crystal, symmetry, system, functional, remark, result
tetragonal Li2CuPSe4, I-4, "Se vacancy hopping, ion charge: -2, path: the easiest", ML-r²SCAN+rVV10 on a learned potential's paths, -, migration barrier E_m 0.85 eV
C4H2N2NiO5S, P21, -, ML-r2SCAN meta-GGA, -, high-frequency dielectric constant 3.16
amorphous Si84Sc16 oxide, -, -, ML-r2SCAN meta-GGA, a learned potential made the glass, formation energy per atom (ΔE_f) -3.01 eV/atom
monoclinic ordered Sn0.5Ge0.5S, Pm, "(010) face, from the bulk band edges", ML-HSE06 hybrid DFT, -, ionization potential (IP) 4.78 eV
amorphous Hf70Y25Ti5 oxide, -, -, ML-r²SCAN+rVV10, a learned potential made the glass, modulus of elasticity 139 GPa
amorphous Si82Y14Ti4 oxynitride with 38% N, -, -, an ML model of a learned potential, -, ρ 3.05 g cm⁻³
a-Al0.64Hf0.21Sr0.1Y0.05Ox, -, -, ML-r²SCAN with HSE06's shift, a learned potential made the glass; this method failed a lab check, predicted Tauc gap energy E_T 5.83 eV
tetragonal Cu9Cd3O16, P-4, -, ML-r²SCAN+U, -, shear modulus μ 46.3 GPa
beta-Ca3Al2N4, -, Ca-site Li, ML-HSE06 hybrid DFT, further charges may be stable, ε(+1/0) − E_v 0.01 eV
monoclinic Li2BiSbSe4, P21/m, -, ML-r²SCAN+rVV10, -, enthalpy of formation -0.76 eV/atom
HfN(100)/1L PbI2 contact, -, -, ML-r²SCAN+rVV10 with HSE06 band edges, this method failed a lab check, E_c − E_F at the interface 0.51 eV
monoclinic BaCaSiO4, P21/m, -, ML-HSE06 hybrid DFT, -, static k value 13.1
Hf5Ga3/InGaP2(001) interface, -, -, ML-r2SCAN meta-GGA, -, interfacial energy γ -0.42 J/m2
"a-In–Te–Se (18 at.% In, 44 at.% Te and 38 at.% Se)", -, -, ML-r²SCAN+rVV10, a learned potential made the glass, formation energy per atom (E_form) -0.19 eV/atom
K4CdSbP, C2/m, -, ML-r²SCAN+rVV10, without LO-TO splitting, highest-frequency Γ mode without LO–TO splitting 306 cm⁻¹
monoclinic Zr2Sc10Ti3O25, P21, -, ML-r2SCAN meta-GGA, -, average electron effective mass 8.4 m₀
ZrTiGaC, P-6m2, -, ML-r2SCAN meta-GGA, -, enthalpy of formation -0.82 eV/atom
Lu3Si on a-Al2O3, -, -, ML-r2SCAN meta-GGA, a learned potential made the glass; this method failed a lab check, gate electrode EWF 3.39 eV
cubic ScTiCo4, F-43m, -, ML-r2SCAN meta-GGA, -, predicted E_g 0.00 eV
KNa4U2InBr12, P-1, -, ML-r²SCAN+U+rVV10, -, enthalpy of formation -1.66 eV/atom
AlGaN2(100) [wurtzite (11-20)]/Cu3TaS4(110) interface, -, -, ML-r²SCAN+rVV10, this method failed a lab check, work per unit area to separate the interface into two free surfaces 1.00 J/m2
CdTe/CdMgTe (Cd fraction 0.75) heterojunction (substrate: InP(001)), -, -, ML-HSE06+SOC, this method failed a lab check, conduction band lineup (Cd0.75Mg0.25Te measured from CdTe) 0.17 eV
Zr2Pd on InP(110), -, -, ML-r²SCAN with HSE06 band edges, this method failed a lab check, E_c − E_F at the interface 0.28 eV
tetragonal HfTa2TiAl5Ir, P4/mmm, -, ML-r2SCAN meta-GGA, -, ħω_p 4.43 eV